Properties predicted by machine learning (not first-principles results):

ML-DFT (r2SCAN) predicts that breathing pyrochlore CuInCr4S8 has a μ_0M_s of 0.12 T.

ML-DFT (r2SCAN) gives Hf11Al10Zn2Pd3Pt6 [Im-3m] a single-crystal elastic constant C44 of 91 GPa.

ML-DFT (r2SCAN) predicts that SrMo2O6 [P4/mmm] has a maximum Drude plasma frequency of 4.6 eV.

ML-r2SCAN+rVV10 gives CuCeSnO5 [P1] a D_calc of 6.7 g/cm³.